Machine-learning estimates for possibly hypothetical materials.

Compound  Symmetry  Theory  Predicted smallest direct band-gap energy Eg,dir [eV]
F9H8BrS3O  P-1  ML-r²SCAN+rVV10  4.16